ML-HSE predicts that rhombohedral Al₃₁VO₄₈ (space group R3, #146) has an estimated E_gap of 3.6 eV.
ML-HSE gives triclinic Pr₅Si₂O₈(SeO₃)₃F (space group P1̄, #2) (remark: 4f levels left out) an estimated E_gap of 5.7 eV.
an ML model of an optimally tuned hybrid with spin-orbit coupling gives BaY2B2O7 (space group Cmcm) an estimated E_gap of 7.4 eV.
ML-HSE gives cubic Rb₂LiGdBr₆ (space group Fm3̄m, #225) an estimated E_gap of 5.1 eV.
ML-HSE predicts that monoclinic MgSrLa₄Re₈O₂₄ (space group Pm, #6) has an estimated E_gap of 2.3 eV.
ML-HSE gives monoclinic KNbO₆ (space group Cc, #9) an estimated E_gap of 4.2 eV.
ML-HSE predicts that orthorhombic Tl₄Cu₂MoS₁₀ (space group Pnma, #62) has an estimated E_gap of 1.0 eV.
ML-HSE gives triclinic UInTeAuO₈ (space group P1̄, #2) an estimated E_gap of 2.5 eV.
ML-HSE predicts that Cu2C5NH4SCl (space group Pc) has an estimated E_gap of 2.5 eV.
ML-HSE predicts that tetragonal Ga₃Sn₅F₁₉ (space group I4cm, #108) has an estimated E_gap of 5.2 eV.
ML-GW (G0W0 from r²SCAN) predicts that Sr2PN3 (space group Cmce) has an estimated E_gap of 4.1 eV.
ML-DD-r²SCANH with spin-orbit coupling gives Pt2Ga2O7 (space group Fd-3m) an estimated E_gap of 3.8 eV.
ML-HSE gives tetragonal Ca₃BeSe₂S₂ (space group I4₁/acd, #142) an estimated E_gap of 3.1 eV.
ML-HSE gives triclinic RbPb₂CaBr₈ (space group P1̄, #2) an estimated E_gap of 0.1 eV.
ML-G0W0 with spin-orbit coupling gives langasite-type STGS an estimated E_gap of 6.8 eV.
ML-HSE gives RbGe2MnCl8 (space group P-1) an estimated E_gap of 1.2 eV.
an ML model of an optimally tuned hybrid with spin-orbit coupling predicts that tetragonal CdSnSe₃ (space group I4̄2d, #122) has an estimated E_gap of 1.9 eV.
ML-DD-r²SCANH gives tetragonal Sc₂TaO₄(PO₄) (space group I4̄m2, #119) an estimated E_gap of 6.7 eV.
ML-HSE predicts that hexagonal NaHf₆Mn₂Te₄ (space group P6₃/mmc, #194) has an estimated E_gap of 0.0 eV.
ML-GW (G0W0 from r²SCAN) gives monoclinic Ta₂TcC₄ (space group C2/m, #12) an estimated E_gap of 0.2 eV.
ML-HSE gives orthorhombic AgGa₅Se₈ (space group Pbam, #55) an estimated E_gap of 1.3 eV.
ML-HSE gives orthorhombic SrCaRhP (space group Amm2, #38) an estimated E_gap of 0.0 eV.
ML-G0W0 with spin-orbit coupling predicts that BiLa3(BO3)4 (space group R3) has an estimated E_gap of 5.8 eV.
ML-DD-r²SCANH with spin-orbit coupling gives tetragonal Tl₂BaP₄O₁₂ (space group I4̄, #82) an estimated E_gap of 7.3 eV.
ML-HSE gives monoclinic Na₃La₂ScO₆ (space group C2/m, #12) an estimated E_gap of 5.3 eV.
ML-HSE gives tetragonal Li₂ReF₆ (space group P4₂/mnm, #136) an estimated E_gap of 3.9 eV.
ML-HSE gives tetragonal IrCuSb (space group P4/nmm, #129) an estimated E_gap of 0.0 eV.
ML-HSE gives rhombohedral Sr₂CuO₂Br (space group R3̄m, #166) an estimated E_gap of 4.1 eV.
ML-HSE gives trigonal Be₃AlAsSe₃ (space group P3m1, #156) an estimated E_gap of 2.8 eV.
ML-HSE predicts that tetragonal CaCoTi₂O₆ (space group P4₂/nmc, #137) has an estimated E_gap of 2.9 eV.
ML-HSE predicts that BiGaZrO5 (space group C2/c) has an estimated E_gap of 3.6 eV.
ML-HSE gives tetragonal Ag₂HgSnSe₄ (space group P4̄2m, #111) an estimated E_gap of 0.2 eV.